CdSe–MgSeTe (Te content 87.5%) heterointerface on CdTe(001)
functional: ML-HSE06+SOC
remark: this method failed a lab check
VBO (CdSe − MgSe0.125Te0.875): 0.16 eV

C6H8N2O3S [P2_1/c, #14]
functional: ML-DFT-HSE06
predicted energy gap: 3.98 eV

Al4ZrO8 [C2/m, #12], calculated at 300 K
functional: ML-DFT-r2SCAN
isotope-pure lattice thermal conductivity (LTC): 16.7 W/m-K

Ga4TiO8 [C2/m], Fe on Ga's site
functional: ML-DFT-HSE06
remark: further charges may be stable
(0/1+) donor level above the valence band: 1.00 eV

Mg2NF [I4_1/amd, #141], S substitutional on F (SF)
functional: ML-r2SCAN with HSE06 band edges
remark: further charges may be stable
(1-/0) acceptor level above the valence band: 1.17 eV

Sr2Pb(OH)8 [P2_1/c, #14]
functional: ML-DFT-r2SCAN
bulk elastic modulus: 54 GPa

U2V2Cd2Fe4O19 [P3, #143]
functional: ML-r2SCAN+U
shear modulus G: 42.1 GPa

barium calcium tungstate (Ba2CaWO6) [Cc, #9]
functional: ML-DFT-r2SCAN
isotopically pure average lattice thermal conductivity at room temperature (r2SCAN, BTE): 1.37 W/m-K

GeBi2Se4S [Cm, #8], (100) surface
functional: ML-r2SCAN+rVV10
surface energy γ: 0.30 J/m^2

RbMgNiF6 [Imma], (011) surface, from the bulk band edges
functional: ML-r2SCAN+U
ionization energy: 7.66 eV

titanium(IV) sulfite (Ti(SO3)2) [P2_1/c, #14], calculated at 300 K
functional: ML-r2SCAN+U
isotope-pure lattice thermal conductivity (LTC): 1.58 W/m-K

fcc magnesium metal, dilute Ca solute
functional: ML-DFT-r2SCAN
heat of solution ΔH_sol from the pure element: 0.28 eV

Tl2LuAs5S10 [C2/m, #12], (100) surface
functional: ML-DFT-r2SCAN
ionization energy: 5.35 eV

film of ZrSiS(001) [P4/nmm] on KNbO3(100) [Amm2]
functional: ML-r2SCAN+rVV10 with HSE06 band edges
remark: this method failed a lab check
n-type Schottky barrier: 1.30 eV

Ru(0001) bonded to KTaO3(110)
functional: ML-r2SCAN+rVV10 with HSE06 band edges
n-type Schottky barrier: -0.07 eV

La3CuGeSe7 [P63], Zn on La's site
functional: ML-r2SCAN+rVV10 with HSE06 band edges
remark: further charges may be stable
(1-/0) acceptor level above the valence band: 0.35 eV

Ca2IrAs [Cmcm, #63], (010) surface
functional: ML-RPBE
E_vac − E_F: 2.40 eV

Sc3SnIr8Al4 [P1, #1]
functional: ML-r2SCAN, quasi-harmonic to first order
α_V/3 at room temperature (r2SCAN): 7.5 ppm/°C

CaMg2As2 [P-3m1, #164], neutral As vacancy (VAs), at the As-rich extreme
functional: ML-DFT-r2SCAN
defect formation enthalpy ΔH_f: 4.40 eV

monolayer WSi2N4 in contact with Au(110)
functional: ML-r2SCAN+rVV10
unrelaxed work of adhesion: 0.51 J/m^2

La6Mg15Zn2Ag5Au12 [P1, #1]
functional: ML-DFT-r2SCAN
bare plasma frequency ω_pl: 3.24 eV

gadolinium zirconate (Gd2Zr2O7) [Cc, #9], native Gd interstitial (Gd_i)
functional: ML-DFT-HSE06
remark: further charges may be stable
(1-/0) acceptor level above the valence band: 5.07 eV

Lu3Al2B3O12 [P6_3cm, #185]
functional: ML-DFT-r2SCAN
shear modulus G: 109 GPa

dipotassium carbonate (K2CO3) [C2/c, #15]
functional: ML-r2SCANh
optical dielectric constant: 2.24